Estimates for ideal, clean interfaces

estimated r2SCAN+rVV10 predicts that Pmmn Ag3Sn(001) on P4/nmm CaHBr(001) (remark: this method failed a lab check: work of separation) has a work of separation of 0.27 J/m².
estimated r2SCAN+rVV10 gives a film of P3121 IrGe4(10-11) on Pm-3m CsBr(100) (remark: this method failed a lab check: work of separation) a work of separation of 0.27 J/m².
estimated r2SCAN+rVV10 gives TiN(001)/Ti-ended Ti2GaC(0001) (remark: this method has passed no lab check, and failed one on pairs that react) a work of separation of 2.99 J/m².
estimated r2SCAN+rVV10 predicts that a film of P63/mmc Ti3Al(0001) on P4/mmm MnAl(001) has a work of separation of 4 J/m².
estimated r2SCAN+rVV10 predicts that a film of P63/mmc Ta2GaC(0001) on Fm-3m Co2MnSi(111) has a work of separation of 4.99 J/m².
estimated r2SCAN+rVV10 predicts that a film of Immm Ti3B4(001) on Cmcm Hf3AlN(010) has a work of separation of 3.99 J/m².
estimated r2SCAN+rVV10 predicts that a film of P63/mcm Zr5Ge3(0001) on P-3m1 NiTe2(0001) has a work of separation of 2.5 J/m².
estimated r2SCAN+rVV10 gives a film of P4/mmm NbIr(110) on Pnma Sb2Se3(100) (remark: this method failed a lab check: work of separation) a work of separation of 2.51 J/m².